Estimated by a model fitted to DFT

| Crystal | Functional | Remark | Work of separation [J m⁻²] |
|---|---|---|---|
| orthorhombic V3B4(001)/tetragonal Y2BiO2(101) interface | ML-estimated r2SCAN+rVV10 | - | 2.1 |
| rhombohedral bismuth(0001)/trigonal hafnium diselenide (0001) interface | ML-estimated r2SCAN+rVV10 | this method failed a lab check: work of separation | 0.4 |
| cubic lanthanum tristannide (111)/fcc gold(100) interface | ML-estimated r2SCAN+rVV10 | - | 2.2 |
| I4/mmm Y2BiO2(101) on Pm-3m TmMg(100) | ML-estimated r2SCAN+rVV10 | - | 2.2 |
| hexagonal zirconium diboride (10-11)/rhombohedral zinc carbonate (10-14) interface | ML-estimated r2SCAN+rVV10 | this method failed a lab check: work of separation | 1.1 |
| Fm-3m K2Se(111) on C2/c ZnSiO3(100) | ML-estimated r2SCAN+rVV10 | - | 1.2 |
| CsCl-type SmRh(110)/trigonal gallium arsenate (01-12) interface | ML-estimated r2SCAN+rVV10 | this method failed a lab check: work of separation | 2.7 |
| Fm-3m Au(110) on Cmcm YGe3(010) | ML-estimated r2SCAN+rVV10 | - | 3.1 |